Within ML-r2SCAN+rVV10 with HSE06 band edges, SnTe(100) [Fm-3m] on As2Se3(010) [P2_1/c] is found to have a valence-band edge of SnTe above that of As2Se3 of 1.6 eV.
Within ML-r2SCAN+rVV10 with HSE06 band edges, LaSeF(0001) [P6_3/mmc] on La2O2Te(101) [I4/mmm] is found to have a valence-band edge of LaSeF above that of La2O2Te of -0.8 eV.
Within ML-r2SCAN+rVV10 with HSE06 band edges, Cu3TaTe4(100) [P-43m] on NaHoS2(10-14) [R-3m] (remark: 4f levels left out) is found to have a valence-band edge of Cu3TaTe4 above that of NaHoS2 of 0.9 eV.
Within ML-r2SCAN+rVV10 with HSE06 band edges, InSe(0001) [P-6m2] on AgAlTe2(101) [I-42d] is found to have a valence-band edge of InSe above that of AgAlTe2 of -0.4 eV.
ScF3(110) [Pm-3m] on K3AuO(110) [Pm-3m] was studied in ML-r2SCAN+rVV10 with HSE06 band edges, where its valence-band edge of ScF3 above that of K3AuO equals -6.5 eV.
K3As(10-10) [P6_3/mmc] on Bi2OS2(001) [P4/nmm], fit 2 was studied in ML-r2SCAN+rVV10 with HSE06 band edges, where its valence-band edge of K3As above that of Bi2OS2 equals 1.2 eV.
GdTaO4(11-1) [P2/c] on InAs(100) [F-43m] was studied in ML-r2SCAN+rVV10 with HSE06 band edges (remark: 4f levels left out), where its valence-band edge of GdTaO4 above that of InAs equals -3.9 eV.
CuBS2(101) [I-42d] on MgSb2O6(100) [P4_2/mnm] was studied in ML-r2SCAN+rVV10 with HSE06 band edges, where its valence-band edge of CuBS2 above that of MgSb2O6 equals 2.7 eV.
Within ML-r2SCAN+rVV10 with HSE06 band edges, Cs2PtCl6(111) [Fm-3m] on Ba3V2O8(0001) [R-3m] is found to have a valence-band edge of Cs2PtCl6 above that of Ba3V2O8 of -1.5 eV.
Within ML-r2SCAN+rVV10 with HSE06 band edges, Ibam SiS2(010) on P21/c Ba2TiO4(10-1) is found to have a valence-band edge of SiS2 above that of Ba2TiO4 of -0.5 eV.
F-43m BP(100) on Immm RbO(013), fit 3 was studied in ML-r2SCAN+rVV10 with HSE06 band edges, where its valence-band edge of BP above that of RbO equals -0.2 eV.
R-3m Ge4As2Te7(0001) on Fm-3m GeTe(111) was studied in ML-r2SCAN+rVV10 with HSE06 band edges, where its valence-band edge of Ge4As2Te7 above that of GeTe equals -0.3 eV.
Within ML-r2SCAN+rVV10 with HSE06 band edges, Ge2Sb2Te5(0001) [P-3m1] on BaSb2O6(10-11) [P-31m] is found to have a valence-band edge of Ge2Sb2Te5 above that of BaSb2O6 of 3.4 eV.
Within ML-r2SCAN+rVV10 with HSE06 band edges, MgI2(0001) [P-3m1] on PbF2(111) [Fm-3m] is found to have a valence-band edge of MgI2 above that of PbF2 of 0.7 eV.
Within ML-r2SCAN+rVV10 with HSE06 band edges, AlInN2(100) [Pmc2_1] [wurtzite (11-20)] on Ba2SnO4(001) [I4/mmm], fit 2 is found to have a valence-band edge of AlInN2 above that of Ba2SnO4 of 2.1 eV.
Within ML-r2SCAN+rVV10 with HSE06 band edges, ThO2(110) [Fm-3m] on BeSe(111)A [F-43m], fit 2 is found to have a valence-band edge of ThO2 above that of BeSe of -2.9 eV.